## Cu2ZrSn [P63/mmc]
ML-r2SCAN meta-GGA results
least unscreened plasma energy over polarisations: 2.28 eV